Estimates from a network trained on simulations:

Formula, Symmetry, System, Method, Remark, Result
Pm-3m NdZn(100) on R-3m B6P(01-12), -, -, ML-r2SCAN+rVV10 with HSE06 band edges, this method failed a lab check; 4f levels left out, electron barrier 1.1 eV
single-layer HfSe2 in contact with Pd (110), -, -, ML-r2SCAN+rVV10 with HSE06 band edges, this method failed a lab check, electron barrier 0.4 eV
Na4Zn3Cd3Ge2S12, "P1, triclinic", S on the Cd site, ML-r2SCAN+rVV10 with HSE06 band edges, further charges may be stable, transition level above valence band (+1/0) 0.8 eV
Nb2Mn3Pd, "P63/mmc, hexagonal", -, ML-DFT-r2SCAN, -, plasma frequency 1.7 eV
YAlTi2O7, "C2, monoclinic", -, ML-DFT-r2SCAN, -, mean lattice thermal conductivity with one isotope of each element at 300 K by the Boltzmann equation in r2SCAN 4 W/(m K)
MnN2Br2, "C2/m, monoclinic", -, ML-r2SCANh, without LO-TO splitting, highest zone-center phonon frequency 2228 cm-1
CsK2GaAg3As3, Pmn21, -, ML-DFT-r2SCAN, -, formation energy -0.4 eV/atom
amorphous SiO2/HfO2 with a dipole layer of Y oxide (10.9×10¹⁴ cations/cm²), -, -, ML-DFT-r2SCAN, a learned potential made the glass; this method failed a lab check; the HfO2 is largely crystalline, threshold shift -0.39 V
V2Ni5Pt5, "C2/m, monoclinic", -, ML-DFT-r2SCAN, -, plasma frequency 2.9 eV
Ba2Ca3Bi4, "Cmce, orthorhombic", -, ML-r2SCAN+rVV10, -, plasma frequency 1.5 eV
crystalline HfTa on amorphous HfO2 with 4.5 O/nm² between them, -, -, ML-DFT-r2SCAN, a learned potential made the glass, unrelaxed work of separation 3.3 J/m²
Ti6Hg2O3, "P-3m1, trigonal", -, ML-DFT-r2SCAN, -, shear modulus 70 GPa
CaPdIn2Ge, Imm2, -, ML-DFT-r2SCAN, -, plasma frequency 4.8 eV
Zr7ScZnGa3Cu3, "Fmmm, orthorhombic", -, ML-DFT-r2SCAN, -, mean linear thermal expansion at 300 K 10 ppm/K
single-layer MoSSe (Se side down) in contact with As (01-12), -, -, ML-r2SCAN+rVV10 with HSE06 band edges, this method failed a lab check, electron barrier 0.8 eV
AgHg2BiTe4, "I-42m, tetragonal", -, ML-r2SCAN+rVV10, -, plasma frequency 0.6 eV
cubic PbS (110) with a monoclinic ZnWO4 (010) overlayer, -, -, ML-r2SCAN+rVV10 with HSE06 band edges, -, valence offset (film less substrate) -3.1 eV
β-AlGa0.75In0.25O3/β-In0.5Al1.5O3 interface grown on β-Ga2O3(010), -, -, an ML model of a dielectric-dependent hybrid+SOC, this method failed a lab check, hole barrier from the first layer into the second 0.2 eV
BaNiAu2, "Cmmm, orthorhombic", -, ML-r2SCAN+rVV10, -, estimated band gap 0.0 eV
CoPd2PtO6, "Cmmm, orthorhombic", Co vacancy, ML-r2SCAN with HSE06 band edges, further charges may be stable, transition level above valence band (0/-1) 0.2 eV
iridium, "Fm-3m, cubic", Ni in dilute solid solution, ML-DFT-r2SCAN, -, heat of solution from its element 0.2 eV
MoO_x-inserted amorphous SiO2/HfO2, -, -, ML-DFT-r2SCAN, a learned potential made the glass; this method failed a lab check; the HfO2 is largely crystalline, threshold shift -0.25 V
Nb2AlC on top of Si (110), -, -, ML-DFT-r2SCAN, -, interface energy 0.3 J/m²
ScZrSe, "P4/nmm, tetragonal", -, ML-DFT-HSE06, -, estimated band gap 0.0 eV
BeSiAs2, Pmc21, interstitial H, "an ML model of the study of a defect (r2SCAN, against HSE06's band edges)", further charges may be stable, "defect's formation energy in mid-gap, under the growth that favours it 2.0 eV"
Al2Ga4S9, P-1, -, ML-DFT-HSE06, -, estimated band gap 2.9 eV
CdSb2O6, P42/mnm, -, ML-DFT-HSE06, without LO-TO splitting, highest zone-center phonon frequency 804 cm-1
cubic GaN (110) with a tetragonal ScVO4 (100) overlayer, -, -, ML-r2SCAN+rVV10 with HSE06 band edges, -, valence offset (film less substrate) -2.0 eV
a-GeSiSbS (atomic ratio Ge:Si:Sb:S = 52:11:7:30), -, -, ML-r2SCAN+rVV10, a learned potential made the glass, density 4.0 g/cm³
Sr2F3I, P-3m1, "(10-10) surface, from the bulk band edges", ML-DFT-r2SCAN, -, ionization energy 6.3 eV
KNiBr3, "P63/mmc, hexagonal", -, ML-DFT-r2SCAN, -, formation energy -1.2 eV/atom
monoclinic ZnSiO3 (100) with a cubic ThO2 (111) overlayer, -, -, ML-r2SCAN+rVV10 with HSE06 band edges, -, valence offset (film less substrate) 0.5 eV